Surrogate-model predictions for real and hypothetical materials (not simulated directly).

[ML-r2SCAN+rVV10 with HSE06 band edges] 1T'-MoTe2(001) on gallium oxide (010) (Cc) (remark: this method failed a lab check): electron barrier = 1.0 eV
[ML-r2SCAN+rVV10 with HSE06 band edges] platinum(100) on praseodymium oxysulfide (0001), coincidence cell 3 (remark: this method failed a lab check; 4f levels left out): electron barrier = 2.2 eV
[ML-r2SCAN+rVV10 with HSE06 band edges] Pm-3m HfRu(110) on Fm-3m LiCl(100) (remark: this method failed a lab check): electron barrier = 3.0 eV
[ML-r2SCAN+rVV10 with HSE06 band edges] niobium phosphide (001) on lithium zinc phosphide (110) (remark: this method failed a lab check): electron barrier = 0.9 eV
[ML-r2SCAN+rVV10 with HSE06 band edges] BaNbO3(100) on potassium bromide (100) (remark: this method failed a lab check): electron barrier = 1.2 eV
[ML-r2SCAN+rVV10 with HSE06 band edges] dimolybdenum carbide (010) on gallium antimonide (110) (remark: this method failed a lab check): electron barrier = 0.5 eV
[ML-r2SCAN+rVV10 with HSE06 band edges] Pm-3m HoMg(110) on Pmc21 AlInN2(100) [wurtzite (11-20)] (remark: this method failed a lab check; 4f levels left out): electron barrier = 0.5 eV
[ML-r2SCAN+rVV10 with HSE06 band edges] Im-3m Nb(110) on Pmn21 Cu2ZnSiS4(110) (remark: this method failed a lab check): electron barrier = 1.3 eV